According to ML-DFT-r2SCAN, orthorhombic intermetallic Y$_3$Mg$_{15}$Ti$_2$Pd$_{60}$ (No. 65) has a λ × ρ$_0$ of 14.9 ×10⁻¹⁶ Ω m².